Rough figures, taken from calculations and perturbed at random.

Result for Cd0.625Mg0.375Se/Hg0.625Zn0.375S0.1875Se0.625Te0.1875 on InP(001), approximate HSE06+SOC level, conduction band discontinuity ΔEc (positive if higher in the second layer): about -0.8 eV.
Approximate HSE06+SOC predicts the conduction band discontinuity ΔEc (positive if higher in the second layer) for the GaSb/In0.4375Ga0.5625As0.4375Sb0.5625 heterojunction (substrate: GaSb(001)) to be -0.5 eV.
With exchange and correlation described by approximate HSE06+SOC, the conduction band discontinuity ΔEc (positive if higher in the second layer) for the ZnxMg1−xSe (x = 0.4375)/ZnSe heterojunction (substrate: ZnSe(001)) is about -0.17 eV.
For the conduction band discontinuity ΔEc (positive if higher in the second layer) for the Si1−xGex (x = 0.0625)/Si1−xGex (x = 0.1875) heterojunction (substrate: Si0.9375Ge0.0625(001)), the approximate HSE06+SOC value is 0.10 eV.
When the InAs/AlxGa1−xSb (x = 0.625) heterojunction (substrate: InAs(110)) is treated with approximate HSE06+SOC, the conduction band discontinuity ΔEc (positive if higher in the second layer) is 1.4 eV.
The conduction band discontinuity ΔEc (positive if higher in the second layer) obtained with approximate HSE06+SOC for the In0.75Al0.25P0.5Sb0.5/AlP1−xSbx (x = 0.8125) heterojunction (substrate: InAs(001)) is about 0.4 eV.
The approximate HSE06+SOC number for the conduction band discontinuity ΔEc (positive if higher in the second layer) of Ge/In0.1875Ga0.8125As0.6875P0.3125 on Ge(110) (remark: this method failed a lab check: barrier for electrons) is -0.07 eV.
The value we adopt for the approximate dielectric-dependent hybrid+SOC conduction band discontinuity ΔEc (positive if higher in the second layer) of the β-(InxGa1−x)2O3 (x = 0.25)/β-Al1.25In0.5Ga0.25O3 heterojunction (substrate: β-Al1.25In0.5Ga0.25O3(010)) is about 0.78 eV.
In the case of the InAs1−xPx (x = 0.3125)/InAs1−xPx (x = 0.4375) heterojunction (substrate: InP(110)), the conduction band discontinuity ΔEc (positive if higher in the second layer) from approximate HSE06+SOC is about -0.09 eV.
We report the approximate dielectric-dependent hybrid+SOC conduction band discontinuity ΔEc (positive if higher in the second layer) for β-Ga2O3/β-Al0.75Ga1.25O3 on β-Al0.5Ga1.5O3(−201) as 0.66 eV.
The approximate dielectric-dependent hybrid+SOC conduction band discontinuity ΔEc (positive if higher in the second layer) for the β-(AlxGa1−x)2O3 (x = 0.25)/β-(AlxGa1−x)2O3 (x = 0.375) heterojunction (substrate: β-Al1.25In0.25Ga0.5O3(001)) is about 0.26 eV.
For a system consisting of the CdxMg1−xSe (x = 0.4375)/MgS0.0625Se0.4375Te0.5 heterojunction (substrate: CdSe(110)), the approximate HSE06+SOC conduction band discontinuity ΔEc (positive if higher in the second layer) is 1.04 eV.
For the conduction band discontinuity ΔEc (positive if higher in the second layer) for the CdxMg1−xS (x = 0.3125)/Ge heterojunction (substrate: GaAs(110)) (remark: this method failed a lab check: barrier for electrons), the approximate HSE06+SOC value is -0.6 eV.
For reference, the approximate HSE06+SOC conduction band discontinuity ΔEc (positive if higher in the second layer) for the AlxGa1−xAs (x = 0.75)/AlxGa1−xAs (x = 0.125) heterojunction (substrate: Al0.75Ga0.25As(110)) is about -0.04 eV.
Checked the approximate HSE06+SOC conduction band discontinuity ΔEc (positive if higher in the second layer) for Ge/ZnS0.25Se0.5Te0.25 on GaAs(110) (remark: this method failed a lab check: barrier for electrons) and got 0.33 eV.
